Estimated by a model fitted to DFT

| Crystal | Symmetry | Case | Theory | Result |
|---|---|---|---|---|
| InGaZnO4 | P2/m | Sc occupying one In site next to the I-on-O substitution, an ordered alloy | ML-estimated HSE06 | energy gain upon I_O(+3) + Sc_In(0) → I_O–Sc_In(+3) 0.37 eV |
| litharge-type SnO | - | Y occupying one Sn site immediately neighbouring one P atom in place of a host Sn atom | surrogate HSE06 | binding energy (positive if they attract) (Fermi level at the conduction band's bottom) 0.67 eV |